Estimated by a model fitted to DFT

When an Ag (111)/TiAl (110) junction is calculated with ML-r2SCAN+rVV10, the work per unit area to separate the interface into two free surfaces is 2.41 J m-2.